Learned estimates of DFT results (not first-principles results):

[ML-r²SCAN] Na₈N₂Te [I4₁md]: modulus of hydrostatic compression = 27 GPa
[ML-r2SCAN shifted to the HSE06 gap] Ga₁₀O₁₄S [C2/m]: ideal solar cell efficiency for a 0.5 μm thick absorber with direct absorption only = 1.1 %